Estimates, from a fitted model

For each compound: ML-estimated heat conductivity [W/(m K)]; ML-estimated melting point [K]; ML-estimated characteristic Debye temperature [kelvins]; ML-estimated formation enthalpy [eV/atom]
HfSnOs (Pnma): 7.8, 2223, 270, -0.51
HfSe₅: 3.38, 972, 160, -0.74
TiAs₂: 5.9, 1522, 440, -0.71
Al67Co12Cu21: 45.3, 1138, 490, -0.29
NaGaS2: 3.50, 1167, 270, -1.18
Bi₂NdFO₄: 1.47, 1471, 290, -2.32
AgTlSe₄: 0.51, 707, 150, -0.14
LiY₀.₈₅Lu₀.₁₅F₄: 4.67, 1104, 410, -4.06
Tl₀.₉₈K₀.₀₂SbF₆: 1.00, 570, 150, -2.34
Ag₂B₈S₁₃: 3.14, 957, 290, -0.45
Cu₃NbS₃.₉₈Se₀.₀₂: 3.94, 1424, 290, -0.71
NiPrPO: 4.89, 1692, 310, -2.07
GdLaS3: 1.30, 1907, 280, -2.39
Sc2NiSe4: 2.05, 1487, 270, -1.43
Ca2Sn3F10: 1.19, 732, 250, -3.04
InPdPr: 9.9, 1483, 200, -0.84